compound  space group  theory  reflectance (633 nm) [%]
La3Y6Mg20Zn6  P4/mmm  ML-DFT-r2SCAN  66
Au₄InSnBi₂  Imma, no. 74  ML-DFT-r2SCAN  81
La2Mg7In4Pd4  C2/m  ML-DFT-r2SCAN  64
Ti2Ga  Fmmm  ML-DFT-r2SCAN  54
Sr₉Al₆Sn₆Pd₁₄  Pnnm, no. 58  ML-DFT-r2SCAN  54
Ti₅Al₃N₃  P3m1, no. 156  ML-r²SCAN+rVV10  50
VZnCrReTe₆  Cm, no. 8  ML-r²SCAN+rVV10  38
KNi₂N₄  Cmmm, no. 65  ML-DFT-r2SCAN  34
Sr₂CuN₂  I4/mmm, no. 139  ML-DFT-r2SCAN  16
Sm2BiO2  I4/mmm  ML-DFT-r2SCAN  58
Na₆InSi₃As₂  Cmcm, no. 63  ML-DFT-r2SCAN  33
CaRhGa₂  Cmcm, no. 63  ML-DFT-r2SCAN  64
Ti5Zr3O  P63/mcm  ML-DFT-r2SCAN  58
RbTl  P6₃/mmc, no. 194  ML-DFT-r2SCAN  56
Sr₃Pt₂Zn  Cmmm, no. 65  ML-DFT-r2SCAN  51
ScMg₅Ag₆  Immm, no. 71  ML-DFT-r2SCAN  74
SrIr₆SnAl₃  P4/mmm, no. 123  ML-DFT-r2SCAN  51
SrGaSn₅  Cm, no. 8  ML-DFT-r2SCAN  68
La₂TaNi₃Si₄  P-4m2, no. 115  ML-DFT-r2SCAN  51
W₉Pd₇  Pm-3m, no. 221  ML-DFT-r2SCAN  66
YPd₄In₂Ga  R-3m, no. 166  ML-DFT-r2SCAN  62
Mg₃Ag₇Ga₂  I4/mmm, no. 139  ML-DFT-r2SCAN  67
MgOs4Ge3  P4/mmm  ML-DFT-r2SCAN  33
Mg₅Cu₂N₂  C2/m, no. 12  ML-r²SCAN+rVV10  49